Compound, Symmetry, Theory, Remark, Highest optical phonon frequency at Γ [cm⁻¹]
ZnRbCoF6, P312, ML-r²SCAN+U, without LO-TO splitting, 550
NaCa3As3PRh8, C2, ML-r²SCAN, without LO-TO splitting, 360
TlLi6IrS6, R-3m, ML-r²SCAN, without LO-TO splitting, 427
NiMoP6W2O24, P21/m, ML-r²SCAN+U, without LO-TO splitting, 1309
BaCrSn(PO4)3, R-3, ML-r²SCAN+U, without LO-TO splitting, 1209
SrPdSbO6, P312, ML-r²SCAN, without LO-TO splitting, 643
Cs2Cu2BrF3, P1, ML-HSEsol, without LO-TO splitting, 447
strontium scandate, Fd-3m, ML-r²SCAN, without LO-TO splitting, 627
Nb9RhSeBr25, P-42m, ML-r²SCAN+rVV10, without LO-TO splitting, 324
Cs2Pb(IO3)2Br2, I41/amd, ML-r²SCAN, without LO-TO splitting, 790
Li5OsO6, C2/m, ML-r²SCAN, without LO-TO splitting, 783
Be8ZrTi7O24, I4mm, ML-r²SCANh, without LO-TO splitting, 995
Li2CaI4, P4122, ML-r²SCAN+rVV10, without LO-TO splitting, 274
BiCoCeO6, P42nm, ML-r²SCAN+U, without LO-TO splitting, 675
Rb3EuMg2Br9, Pm, ML-r²SCAN+rVV10, without LO-TO splitting, 276
YSi2, C2/m, ML-r²SCAN, without LO-TO splitting, 459